Estimates for ideal, clean interfaces

Q: What does estimated r²SCAN+rVV10 give for Pm-3m TiTc(100) on Fm-3m Au(100)?
A: The ideal work of separation is 3.34 J/m2.

Q: What does estimated r²SCAN+rVV10 give for Cu(100)/K2MgH4(001) (remark: this method failed a lab check: work of separation)?
A: The ideal work of separation is 0.67 J/m2.